Note: every value here is a machine-learned estimate of the named method's result; none was calculated or measured. Some random noise has been added.

In the case of a vacancy decorated with two Se and two N on adjacent substitutional sites in silicon, the overall cluster binding energy (all species neutral, positive when more stable than the fully separated parts) from surrogate HSE06 is 10.78 eV.
For a pair of adjacent defects in Ge (Fd-3m) comprising the Ta-on-Ge substitution and a substitutional O atom, the pair binding strength (energy by which the neutral pair lies below its separate neutral constituents) at the surrogate HSE06 level of theory is 3.0 eV.
The binding energy (energy released when two neutral defects form a neutral pair) that surrogate HSE06 assigns to a defect pair in Si (Fd-3m) with one Zn atom in place of a host Si atom next to the Zn-on-Si substitution is 1.13 eV.
Result for an extra H atom between lattice sites added to a vacancy with three C on neighbouring lattice sites in Si (remark: all defects neutral), surrogate HSE06 level, interstitial trapping energy: 3.5 eV.
In this work, the interstitial detachment energy (cost of moving the added interstitial far from the cluster, all species neutral) for Si containing Ni at an interstitial site attached to the Bi2V complex at the surrogate HSE06 level is about 1.8 eV.
Note on silicon containing Sc at an interstitial site and Mo at an interstitial site as nearest neighbours: defect-pair binding energy (all species neutral, positive for attraction) with surrogate HSE06 is 1.1 eV.
Turning to a defect pair in SiGe, ordered as zinc blende (the real alloy is random) with interstitial Ta next to substitutional Sn on the Ge site, the surrogate HSE06 pair binding strength (energy by which the neutral pair lies below its separate neutral constituents) amounts to 0.3 eV.
Method: surrogate HSE06; property: total vacancy-dopant binding energy; structure: the vacancy-dopant cluster Sb2BeV in silicon (remark: all defects neutral); value: 4.8 eV.
